Estimated by a model fitted to DFT

tetragonal CuInS2(110) grown on cubic TlBr(110) by surrogate r2SCAN+rVV10 → work of separation 0.58 J/m²
F-43m GaAs(110) on Fm-3m CrN(100) by surrogate r2SCAN+rVV10 → work of separation 0.72 J/m²
half-Heusler LiAlSi(100) grown on tetragonal MgSiAs2(101) by surrogate r2SCAN+rVV10 → work of separation 1.63 J/m²
hexagonal HfB2(10-11) grown on face-centered cubic Ag(100) by surrogate r2SCAN+rVV10 → work of separation 2.51 J/m²
rhombohedral ZnPdF6(0001) grown on rhombohedral In6WO12(0001) by surrogate r2SCAN+rVV10 → work of separation 0.64 J/m²
P42/mnm CoGa3(100) on R-3m AgScO2(01-12) by surrogate r2SCAN+rVV10 (remark: this method failed a lab check: work of separation) → work of separation 1.25 J/m²
orthorhombic MoP2(010) grown on cubic V3Sb(100) by surrogate r2SCAN+rVV10 → work of separation 3.14 J/m²
orthorhombic PtGe(101) grown on orthorhombic BaCu2Se2(100) by surrogate r2SCAN+rVV10 (remark: this method failed a lab check: work of separation) → work of separation 1.61 J/m²
I41md NbAs(101) on Fm-3m BaF2(110) by surrogate r2SCAN+rVV10 (remark: this method failed a lab check: work of separation) → work of separation 0.82 J/m²
tetragonal Ni2B(110) grown on cubic RuAl(111) by surrogate r2SCAN+rVV10 → work of separation 5.76 J/m²
tetragonal NbAs(101) grown on tetragonal SrGa4(101) by surrogate r2SCAN+rVV10 → work of separation 2.11 J/m²
rhombohedral Ti5Al2C3(0001) grown on orthorhombic CsS(011) by surrogate r2SCAN+rVV10 (remark: this method failed a lab check: work of separation) → work of separation 2.33 J/m²
cubic ScB12(110) grown on face-centered cubic Ag(111) by surrogate r2SCAN+rVV10 → work of separation 2.33 J/m²
I41/amd Zr9S2(001) on I4/mmm Ca2ZnN2(001) by surrogate r2SCAN+rVV10 (remark: this method failed a lab check: work of separation) → work of separation 2.03 J/m²
Chevrel-phase Mo3Te4(10-11) grown on rhombohedral AlF3(01-12) by surrogate r2SCAN+rVV10 (remark: this method failed a lab check: work of separation) → work of separation 0.42 J/m²
CrB-type TaB(001) grown on tetragonal Zr2Ni(110) by surrogate r2SCAN+rVV10 → work of separation 4.74 J/m²
rhombohedral Ti2O3(01-12) grown on cubic SrHg(111) by surrogate r2SCAN+rVV10 → work of separation 1.12 J/m²
ruthenium diboride-structured OsB2(210) with a Pd(001) overlayer by surrogate r2SCAN+rVV10 (remark: this method has passed no lab check, and failed one on pairs that react) → work of separation 3.74 J/m²
rock-salt GdSb(100) grown on orthorhombic BiTi8O7(010) by surrogate r2SCAN+rVV10 → work of separation 1.53 J/m²
TaN(10-11) (P-62m) grown on orthorhombic Mo2C(101) by surrogate r2SCAN+rVV10 → work of separation 3.67 J/m²
orthorhombic CaZrO3(010) grown on orthorhombic Ba2PdF6(100) by surrogate r2SCAN+rVV10 → work of separation 1.48 J/m²
half-Heusler LiAlSi(110) grown on cubic GaSb(110) by surrogate r2SCAN+rVV10 → work of separation 1.6 J/m²
P42/mnm TaO2(100) on Cmmm Nb5B6(010) by surrogate r2SCAN+rVV10 → work of separation 2.57 J/m²
orthorhombic Nb2B3(010) grown on tetragonal CuGaSe2(101) by surrogate r2SCAN+rVV10 (remark: this method failed a lab check: work of separation) → work of separation 2.57 J/m²
cubic ScPt3(110) grown on orthorhombic ScSi(010) by surrogate r2SCAN+rVV10 → work of separation 4.85 J/m²
orthorhombic Nb2C(011) grown on monoclinic Al2O3(100) by surrogate r2SCAN+rVV10 (remark: this method failed a lab check: work of separation) → work of separation 0.98 J/m²
fcc Pb(111) grown on fcc Pd(110) by surrogate r2SCAN+rVV10 → work of separation 3.19 J/m²
tetragonal Ta2Si(211) grown on NaCl-type NdTe(100) by surrogate r2SCAN+rVV10 → work of separation 1.85 J/m²
TiO2(110) (brookite type) with a Rh(111) overlayer by surrogate r2SCAN+rVV10 (remark: this method failed a lab check: a work of adhesion's change between two substrates) → work of separation 1.23 J/m²
fcc Au(111) grown on pyrochlore Bi2Ir2O7(100) by surrogate r2SCAN+rVV10 → work of separation 1.08 J/m²
β-MoTe2(001) grown on cubic PbSe(110) by surrogate r2SCAN+rVV10 (remark: this method failed a lab check: work of separation) → work of separation 0.39 J/m²
Pnma SrCaGe(100) on I-42m Cu2ZnGeSe4(101) by surrogate r2SCAN+rVV10 → work of separation 1.74 J/m²